## SiPF (Cmc21, No. 36)
ML-HSE06 results
ε∞: 4.27

## Ge(110) contacted by Ti5Sn3
ML-r2SCAN with HSE06 band edges results
remark: this method failed a lab check
Ec − EF at the interface: 0.55 eV

## ordered CdSe0.25S0.75 (Pmn21, No. 31)
ML-r2SCAN+rVV10 results
average LTC at 300 K excluding isotope scattering, from r2SCAN Boltzmann transport calculations: 6.6 W/m-K

## CrI2Br (I41/amd)
ML-r2SCAN+U+rVV10 results
hole mass: 1.14 m0

## Sr6MgZn2(110) surface (Immm, No. 71)
ML-r2SCAN results
electron work function: 2.70 eV

## MoNi3Pt(1-10) surface (P-1, No. 2)
ML-r2SCAN results
surface energy σ: 2.36 J m-2

## Sc4MnN3 (P63/mmc, No. 194), point defect V_N^0, in the nitrogen-rich limit
ML-r2SCAN results
formation energy E_f: 4.11 eV

## CaLaAu2 (Amm2, No. 38)
ML-r2SCAN results
predicted bandgap energy: 0.00 eV

## Fe3Te3AsN2 (Cmm2, No. 35)
ML-DD-r2SCANH with spin-orbit coupling results
predicted bandgap energy: 0.61 eV

## Nb3Si (Fm-3m), (111) surface
ML-r2SCAN results
electron work function: 3.92 eV

## interface of PbHfO3 with SrTiO3 grown on PrScO3(001)
an ML model of a dielectric-dependent hybrid with spin–orbit coupling results
remark: this method failed a lab check
band offset CBM(second layer) − CBM(first layer): -0.54 eV

## ordered In0.25Al0.75N (Cm, No. 8), point defect V_N
ML-r2SCAN with HSE06 band edges results
remark: further charges may be stable
(+/0) donor level above the valence band: 3.31 eV

## Pt(001)/MoO3(100) stack
ML-r2SCAN+rVV10 with HSE06 band edges results
Ec − EF at the interface: 0.39 eV

## body-centered cubic Nb, Sn in dilute solid solution
ML-r2SCAN results
E_sol relative to the pure solute element: -0.80 eV

## Sr2YScO4 (Pnma, No. 62)
ML-r2SCAN results
formation energy from the elements: -3.09 eV/atom

## RbPaOSe2 (P21/m)
ML-r2SCAN+rVV10 results
shear modulus μ: 12.7 GPa

## glassy SnO2-SiO2-ZnO-WO3 (molar ratio 29:27:24:20)
ML-r2SCAN+rVV10 results
remark: a learned potential made the glass
energy of formation: -2.16 eV/atom

## CsBePaS4 (P21/m, No. 11)
ML-r2SCAN+rVV10 results
predicted bandgap energy: 1.29 eV

## Ni2CoO4(100) surface (Fd-3m, No. 227)
ML-r2SCAN results
meta-GGA (r2SCAN) adsorption energy for *F: 0.07 eV

## YZr8Nb3S2N10 (P-4m2, No. 115)
ML-PBEsol results
incompressibility: 235 GPa

## NaHg2O2 (P-1, No. 2), temperature: 300
ML-r2SCAN results
average LTC at 300 K excluding isotope scattering, from r2SCAN Boltzmann transport calculations: 2.23 W/m-K

## interface of GaSb with In0.9375Ga0.0625As0.875Sb0.125 grown on GaSb(001)
ML-HSE06 with spin–orbit coupling results
remark: this method failed a lab check
band offset VBM(first layer) − VBM(second layer): 0.44 eV

## Sb4(P2Se6)3 (P21/c), Sn on Se's site, in the growth that favours it most
ML-r2SCAN+rVV10 with HSE06 band edges results
remark: further charges may be stable
defect formation energy E^f for a mid-gap Fermi level: 1.69 eV

## glassy Al2O3-HfO2-BaO (26 mol% HfO2 and 11.4 mol% BaO, balance Al2O3)
ML-r2SCAN+rVV10 results
remark: a learned potential made the glass
energy of formation: -3.33 eV/atom

## glassy Ga2O3-PbO-Ta2O5 (molar ratio 46.5:45:8.5)
ML-r2SCAN+rVV10 results
remark: a learned potential made the glass
Young's modulus of elasticity: 58 GPa

## Sc12Ti3Mn6N7(010) surface (Cm, No. 8)
ML-r2SCAN results
electron work function: 3.27 eV

## La2Ni12Si7 (P-6, No. 174)
ML-r2SCAN results
formation energy from the elements: -0.60 eV/atom

## Cs4VTe4(001) surface (P42/nmc, No. 137)
ML-r2SCAN+rVV10 results
IP: 2.69 eV

## Ti2N (Pbcn), (101) surface
ML-r2SCAN results
surface energy σ: 2.63 J m-2

## monolayer MoSi2N4 on Td-MoTe2
ML-r2SCAN+rVV10 with HSE06 band edges results
remark: this method failed a lab check
Ec − EF at the interface: 1.03 eV

## SrFeReO6 (R3, No. 146)
ML-r2SCAN results
remark: without LO-TO splitting
highest Γ-point phonon frequency: 880 cm^-1

## Ti (P63/mmc, No. 194), In in dilute solid solution
ML-r2SCAN results
E_sol relative to the pure solute element: -0.63 eV